trigonal TiS2 (0001)/SnSe (100) (Pnma) interface | ML-r2SCAN+rVV10 (remark: this method failed a lab check) | W_sep 0.40 J/m2
TeSbSe2F (P-1) | ML-r2SCAN+rVV10 (remark: without LO-TO splitting) | top zone-centre optical mode 328 cm^-1